Crystal	Symmetry	Case	Theory	Remark	(0/1+) charge transition level above the VBM [eV]
tetragonal Ta<sub>2</sub>FePtGa<sub>2</sub>	I-42d	point defect As<sub>Ga</sub>	ML-r²SCAN with HSE06 band edges	further charges may be stable	1.3
orthorhombic CoGaSe<sub>3</sub>	Pnma	point defect Ni<sub>Ga</sub>	ML-HSE06	further charges may be stable	0.0